Q: What does ML-r²SCAN+rVV10 give for TbAsO4 (110) [I41/amd] on a Li2ZrF6 (10-10) [P-31m] substrate?
A: The shortest distance across is 1.99 Å.

Task: estimate the ML-r²SCAN+rVV10 result for F-43m GaP(110) on Pnma La2TiO5(001).
Answer: shortest distance across 1.88 Å

Q: What does ML-r²SCAN+rVV10 give for ScPt3 (100) [Pm-3m] on a BaZrO3 (100) [Pm-3m] substrate?
A: The shortest distance across is 2.15 Å.

Q: What does ML-r²SCAN+rVV10 give for P6/mmm TiB2(10-11) on Fm-3m YSe(100)?
A: The shortest distance across is 2.47 Å.

Q: What does ML-r²SCAN+rVV10 give for Ba2ZnSb2 (010) [Ibam] on a Si (110) [Fd-3m] substrate?
A: The shortest distance across is 2.71 Å.

Task: estimate the ML-r²SCAN+rVV10 result for NiSb (10-10) [P63/mmc] on a ZnSnF6 (01-12) [R-3] substrate.
Answer: shortest distance across 2.80 Å

Task: estimate the ML-r²SCAN+rVV10 result for NaF (100) [Fm-3m] on a CoPt (001) [P4/mmm] substrate.
Answer: shortest distance across 2.41 Å

Task: estimate the ML-r²SCAN+rVV10 result for Fm-3m HfB12(111) on P63/mcm Sc5Ge3(0001).
Answer: shortest distance across 2.26 Å

Task: estimate the ML-r²SCAN+rVV10 result for HgIn (10-14) [R-3m] on a ZnTe (110) [F-43m] substrate.
Answer: shortest distance across 2.70 Å

Task: estimate the ML-r²SCAN+rVV10 result for SrAg5 (10-10) [P6/mmm] on a SiTe2 (0001) [P-3m1] substrate.
Answer: shortest distance across 2.75 Å

Task: estimate the ML-r²SCAN+rVV10 result for Ta2C (01-11) [P-3m1] on a CdTe (110) [F-43m] substrate.
Answer: shortest distance across 2.49 Å

Task: estimate the ML-r²SCAN+rVV10 result for LuNbO4 (010) [C2/c] on an InP (110) [F-43m] substrate.
Answer: shortest distance across 2.28 Å

Q: What does ML-r²SCAN+rVV10 give for TiO (001) [C2/m] on a B6P (10-11) [R-3m] substrate?
A: The shortest distance across is 2.13 Å.

Task: estimate the ML-r²SCAN+rVV10 result for SrIn2O4 (001) [Pnma] on an AlNbO4 (001) [C2/m] substrate.
Answer: shortest distance across 1.90 Å

Q: What does ML-r²SCAN+rVV10 give for CaS (100) [Fm-3m] on a ZrO2 (11-1) [P21/c] substrate?
A: The shortest distance across is 2.28 Å.

Q: What does ML-r²SCAN+rVV10 give for Fe (110) [Im-3m] on a Se (10-10) [P3121] substrate?
A: The shortest distance across is 2.31 Å.